## FeWO4 (iron(II) tungstate) (space group Imma, orthorhombic), 300 K
ML-r²SCAN+U results
isotopically pure κ_ph: 4 W/(m·K)

## TiO(NO3)2 (titanium oxynitrate) (space group P-3, trigonal), 300 K
ML-DFT (r2SCAN) results
isotopically pure κ_ph: 1.5 W/(m·K)

## SiBi4Sb2Te6Se7 (space group P31m, trigonal), 300 K
ML-DFT (r2SCAN) results
isotopically pure κ_ph: 0.8 W/(m·K)

## AlScNiS4 (space group P4/mmm, tetragonal)
ML-DFT (r2SCAN) results
isotropic average of the lattice thermal conductivity tensor at room temperature without isotopic disorder (phonon Boltzmann equation, r2SCAN meta-GGA): 10 W/(m·K)